formula, space group, functional, result
(331)-oriented Heusler Co2MnGe surface, -, ML-DFT (r2SCAN), NH3 adsorption energy (r2SCAN) -1.0 eV
(100)-oriented W15Ru48Al surface, No. 42, ML-RPBE, RPBE ΔE_ads(*Cl) -1.5 eV
(130)-oriented La4BiSbN surface, No. 63, ML-RPBE, RPBE ΔE_ads(*C) 2.1 eV
(130)-oriented Ti4ZnN2 surface, No. 63, an ML model of the study of adsorption in HSE06+D4 (starting from r2SCAN+rVV10's structures), adsorption energy ΔE_H calculated with HSE06+D4 -1.4 eV